PrCoNi2C (P4/mmm) by ML-r2SCAN (remark: 4f moments left out) -> volume scaling exponent of the magnetic moment 2.02
CuPtAuB (R3m) by ML-r2SCAN -> interband part of Im ε(ω) at a photon energy of 5 eV 6.93
BaWSO3 (Pmn21), at 300 K by ML-r2SCAN -> median phonon mean free path for heat conduction 10.9 nm
Sr2CrN3 (P-1) by ML-r2SCAN -> incompressibility K 91 GPa
LaPt2In2 (Pmmn), neutral La vacancy by ML-r2SCAN -> total magnetic moment change ΔM upon vacancy formation 0.001 μB
Ba2Ti5Sn3P10O40 (P-1) by ML-r2SCAN shifted to the HSE06 gap -> Abbe no. 20.8
TiAsO4 (Cm) by ML-r2SCAN+U shifted to the HSE06 gap -> photon energy at which the direct absorption coefficient reaches 10 μm⁻¹ 4.49 eV
C16H6O10Ga2 (I4122) by ML-r2SCAN+rVV10 shifted to the HSE06 gap -> ideal solar cell efficiency η (thickness L = 0.5 μm, direct absorption) 0.0 %
Cs2PbF8 (C2/m) by ML-r2SCAN -> atomic volume 21.4 Å³ per atom
Ba2RuO4 (Pnma) by ML-r2SCAN -> estimated minimum direct band gap 0.70 eV
CsTlCrO4 (P21/m) by ML-HSE06 -> estimated minimum direct band gap 3.81 eV
Rb3KMo2O8 (P-3m1) by ML-r2SCAN -> energy of the next same-spin conduction band above the lowest conduction band 0.00 eV